Estimated by a model fitted to DFT

Pm-3m LuMg(110) on P63/mmc Ti(0001) by estimated r2SCAN+rVV10 -> work of separation 3.15 J/m²
orthorhombic Cr₃C₂(001) on an orthorhombic YCrO₃(100) substrate by estimated r2SCAN+rVV10 (remark: this method failed a lab check: work of separation) -> work of separation 2.48 J/m²
rhombohedral PdCoO₂(0001) on an orthorhombic InBr(010) substrate by estimated r2SCAN+rVV10 (remark: this method failed a lab check: work of separation) -> work of separation 1.98 J/m²
Re(0001) in contact with C54-type TiSi₂(111) by estimated r2SCAN+rVV10 (remark: this method has passed no lab check, and failed one on pairs that react) -> work of separation 3.91 J/m²
orthorhombic WTe₂(001) on an orthorhombic Ca₃GeO(121) substrate by estimated r2SCAN+rVV10 (remark: this method failed a lab check: work of separation) -> work of separation 0.77 J/m²
Cd(0001) in contact with C49-type TiSi₂(001) by estimated r2SCAN+rVV10 (remark: this method has passed no lab check, and failed one on pairs that react) -> work of separation 1.29 J/m²
tetragonal Mo₃B₂(100) on an orthorhombic Ti₉Se₂(010) substrate by estimated r2SCAN+rVV10 -> work of separation 3.77 J/m²
cubic Fe(110) on a tetragonal Bi₂OS₂(001) substrate by estimated r2SCAN+rVV10 (remark: this method failed a lab check: work of separation) -> work of separation 2.23 J/m²
Pmmn RuB2(110) on Pm-3m TaIr3(110) by estimated r2SCAN+rVV10 -> work of separation 5.2 J/m²
cubic C(111) on a tetragonal Sr₄P₂O(101) substrate by estimated r2SCAN+rVV10 -> work of separation 0.64 J/m²
Pm-3m LaPd3(110) on P-4m2 InGaP2(112) [zincblende (110)] by estimated r2SCAN+rVV10 (remark: this method failed a lab check: work of separation) -> work of separation 2.37 J/m²
rhombohedral Bi₃Se₄(0001) on an orthorhombic ZnAs(010) substrate by estimated r2SCAN+rVV10 (remark: this method failed a lab check: work of separation) -> work of separation 0.42 J/m²